Machine-learning estimates, not calculations

| Crystal | System | Functional | Remark | Result |
|---|---|---|---|---|
| monoclinic HfO2 | interstitial W atoms [+4] | surrogate r2SCAN | - | migration energy 2.67 eV |
| bulk 2H-MoS2 | complex of N in place of one S atom and a S vacancy | estimated HSE06 | - | binding energy for E_F pinned at the conduction band's bottom -0.1 eV |
| wurtzite AlN | Te on the N sublattice directly beside the La_Al substitutional defect | ML-estimated HSE06 | shallow levels aren't counted | transition level above valence band (+3/+2) 0.65 eV |
| Al2O3 | Ru on interstitial sites carrying total charge +3, θ-phase | ML-predicted HSE06 | - | diffusion barrier 1.31 eV |